Estimates, from a fitted model

# ML-estimated energy gap [electron volts]; ML-estimated thermal conductivity [W/(cm K)]; ML-estimated volume per atom V₀ [Å³]; ML-estimated Debye characteristic temperature [K]; ML-estimated high-frequency dielectric constant
KNd0.97La0.03P2O7 6.79 0.0129 14.35 382 2.7
RbTb2Cu0.9Ag0.1Se4 1.59 0.0113 26.3 216 6.1
Na3S0.02Mo0.98ClO4 4.67 0.0186 16.71 314 2.6
RbEuPS4 2.29 0.0117 26.8 202 4.2
Gd4TiSe3.96S0.04O4 0.33 0.0158 19.52 273 7.5
K3BP4O13 (space group P-1) 7.44 0.0163 13.95 423 2.3
Sr2FeCl0.8Br0.2O3 (space group P4/nmm) 2.26 0.0350 16.06 342 4.0
K2Sr2Lu2P2O11 6.38 0.0179 13.60 420 3.1
Rh0.95Ir0.05Br3 (space group C2/m) 1.48 0.0152 25.7 158 6.1
La2V0.97P0.03NiO6 0.50 0.0232 11.93 413 5.5
LiIrPtSe4 0.82 0.0259 20.0 209 12
MgZn4AgAsS7 2.50 0.0085 20.6 298 5.4
K2CrCuSe4 0.97 0.0099 26.8 175 6.1
Ce1.01Sb0.99Te3 0.41 0.0065 32.4 176 19
Rb4Mg4Si19 0.99 0.0286 22.6 390 12
Cs6Ho21ClO34 5.27 0.0180 16.44 329 3.6
LaDy3S3I3Cl3 3.02 0.0071 29.9 175 4.7
Al0.11Ga2.89Fe 0.41 0.0351 16.02 405 21
MgCd3Se4 2.28 0.0323 27.5 193 5.5
Sr0.47Ca0.53O 6.18 0.085 15.30 512 3.4
TiIO 1.73 0.0288 21.5 222 4.9
KAsPbS4 2.03 0.0086 26.9 172 5.7
AsF3 6.23 0.0129 16.48 186 2.3
Pb0.85Be0.15F2 5.37 0.0073 15.47 202 3.2
In1.8Ga0.2GeTe3 0.71 0.0063 30.4 172 16
Eu(SbO2)2 1.93 0.0186 17.85 230 4.2
Ba3Cu2Cl1.95Br0.05S4 2.13 0.0093 24.8 245 4.9
W0.95Ru0.05Se2 1.50 0.209 20.3 228 13
Ba2ZrGeO6 4.78 0.053 13.54 530 4.3
Sr3Bi(AsO4)3 3.55 0.0137 14.70 344 3.4
BaOF 4.23 0.0218 17.98 292 2.7
SiBrO 5.28 0.0388 23.9 196 3.1